Crystal  Theory  Film–substrate separation [angstrom]
film of Co(0001) on Ti2N(110) (anti-rutile structure)  ML-r2SCAN+rVV10  1.64
film of Pb(001) on SnO2(110) (rutile structure)  ML-r2SCAN+rVV10  1.91
CuPd(110) on TeO2(101) (paratellurite structure)  ML-r2SCAN+rVV10  1.98
Cu3Au(111) on Si-ended Ti3SiC2(0001) (312 MAX structure)  ML-r2SCAN+rVV10  1.89
film of Cr(110) on SiC(10−10) (4H structure)  ML-r2SCAN+rVV10  1.71
film of Al(001) on Ni2Si(100) (Co2Si structure)  ML-r2SCAN+rVV10  1.46
film of Rh(001) on NiGe(111) (MnP structure)  ML-r2SCAN+rVV10  1.66
film of Fe(110) on Ti5Si3(10−10) (Mn5Si3 structure)  ML-r2SCAN+rVV10  1.81
Hf(0001) on TaN-ended Ta2N(−12−11) (ε-Fe2N structure)  ML-r2SCAN+rVV10  2.27
Ta(110) on CuAlO2(01−12) (delafossite structure)  ML-r2SCAN+rVV10  1.80
Fe(110) on N-ended Ta2N(−12−11) (ε-Fe2N structure)  ML-r2SCAN+rVV10  1.28
film of Nb(110) on Ta-ended TaN(10−12) (tungsten carbide structure)  ML-r2SCAN+rVV10  2.01
film of Cu(111) on Si-ended RuSi(111) (caesium chloride structure)  ML-r2SCAN+rVV10  1.76
film of Re(0001) on HfO2(101) (tetragonal zirconia structure)  ML-r2SCAN+rVV10  1.64
Zn(0001) on In2O3(0001) (corundum structure)  ML-r2SCAN+rVV10  2.11
film of NiAl(110) on In2O3(110) (bixbyite structure)  ML-r2SCAN+rVV10  1.74
TiAl(101) on TiN(001) (rock salt structure)  ML-r2SCAN+rVV10  2.09
film of Rh(001) on NaTaO3(120) (orthorhombic perovskite structure)  ML-r2SCAN+rVV10  1.46
film of In(101) on ZnAl2O4(001) (spinel structure)  ML-r2SCAN+rVV10  2.71
film of Al3Sc(111) on CaF2(110) (fluorite structure)  ML-r2SCAN+rVV10  2.27
film of Os(0001) on ReO3(110) (rhenium trioxide structure)  ML-r2SCAN+rVV10  1.76
film of Au(001) on ThO2(111) (fluorite structure)  ML-r2SCAN+rVV10  2.39
film of Ni(001) on WB(110) (α-MoB structure)  ML-r2SCAN+rVV10  1.47
film of Cu3Au(111) on BaWO4(001) (scheelite structure)  ML-r2SCAN+rVV10  2.31
film of Pb(111) on IrSi(011) (MnP structure)  ML-r2SCAN+rVV10  2.11
film of RuAl(110) on MgAl2O4(001) (spinel structure)  ML-r2SCAN+rVV10  2.32
film of Re(0001) on ReO3(110) (rhenium trioxide structure)  ML-r2SCAN+rVV10  1.28
film of Bi(0001) on Si-ended Mo3Si(110) (A15 structure)  ML-r2SCAN+rVV10  1.93
film of Mo(110) on B-ended W2B(001) (CuAl2 structure)  ML-r2SCAN+rVV10  1.49
film of Sb(0001) on Ni2B(101) (CuAl2 structure)  ML-r2SCAN+rVV10  1.66
film of Cu3Au(111) on NbSi2(0001) (C40 structure)  ML-r2SCAN+rVV10  2.10
film of Ag(001) on WB(112) (α-MoB structure)  ML-r2SCAN+rVV10  2.02